Estimated by a model fitted to DFT

WC(10-10) with an YSb(100) overlayer | surrogate r2SCAN+rVV10 | work of separation: 1.6 J/m²
Fd-3m NdPt2(110) on P-421c Pd4Se(110) | surrogate r2SCAN+rVV10 | work of separation: 3.5 J/m²